Learned estimates of DFT results

We ran ML-r2SCAN+U and HSE06 on TlCrP₂O₇ (P-6m2) and found that its low-frequency dielectric constant is 10.3. We ran ML-r2SCAN+U and HSE06 on VSb(PO₄)₂ (P2₁/m) and found that its low-frequency dielectric constant is 10.5. We ran ML-r²SCAN on Ho3TmSn4O14 (Pm) and found that its low-frequency dielectric constant is 19.4. When Ba₂InSbTe₅ (Pnma) is calculated with ML-r2SCAN and r2SCAN+rVV10, the low-frequency dielectric constant is 26.2. When HgMg₂S₃ (Cmc2₁) is calculated with ML-r2SCAN and r2SCAN+rVV10, the low-frequency dielectric constant is 8.9. We ran ML-r2SCAN+rVV10 on Y₂SeS₂ (Pca2₁) and found that its low-frequency dielectric constant is 17.4. We ran ML-r²SCAN on Li₂Y₂FeS₅ (Cm) and found that its low-frequency dielectric constant is 16.1. When CdZn₄Te₅ (P3m1) is calculated with ML-r2SCAN and r2SCAN+rVV10, the low-frequency dielectric constant is 10.1. We ran ML-r2SCAN, with HSE06's ε∞ on LuGa₃O₆ (I4₁/acd) and found that its low-frequency dielectric constant is 13.3. When AgMnGaTe₃ (Cm) is calculated with ML-r2SCAN+rVV10 and PBEsol+U, the low-frequency dielectric constant is 12.0. We ran ML-PBEsol+U on C16H14K2N6O5 (C2) and found that its low-frequency dielectric constant is 4.45. We ran ML-r2SCAN+rVV10 on YbInS₃ (Cmc2₁) and found that its low-frequency dielectric constant is 12.2. We ran ML-r²SCAN on Au₂HfO₅ (P1) and found that its low-frequency dielectric constant is 11.9. When Y₃Mg₂NbN₆ (C2/m) is calculated with ML-r²SCAN, the low-frequency dielectric constant is 94. When AgScZrSe₄ (Imma) is calculated with ML-r2SCAN and r2SCAN+rVV10, the low-frequency dielectric constant is 26.7. When Zn₂SiSnAs₅P (R-3) is calculated with ML-r²SCAN, the low-frequency dielectric constant is 14.9. We ran ML-r2SCAN and r2SCAN+rVV10 on Rb₃Na₂CuP₂ (P6₃/mmc) and found that its low-frequency dielectric constant is 11.6. When Te2SrGa2P4 (C2/m) is calculated with ML-r2SCAN and r2SCAN+rVV10, the low-frequency dielectric constant is 14.4. We ran ML-r2SCAN+U and HSE06 on CsSr(CN)₃ (P-3m1) and found that its low-frequency dielectric constant is 5.52. We ran ML-HSEsol on Sr₂InSbS₅ (Cmc2₁) and found that its low-frequency dielectric constant is 30.2. We ran ML-r2SCAN and HSE06 on Zr₇TaO₁₆ (P1) and found that its low-frequency dielectric constant is 23.5. When Hf2N2S (Immm) is calculated with ML-r²SCAN, the low-frequency dielectric constant is 23.6. When Ba₅Sb₂O₁₀ (P2₁) is calculated with ML-r2SCANh, the low-frequency dielectric constant is 18.3. When Cu3BiO4 (P2/m) is calculated with ML-r2SCAN+U and HSE06, the low-frequency dielectric constant is 18.5.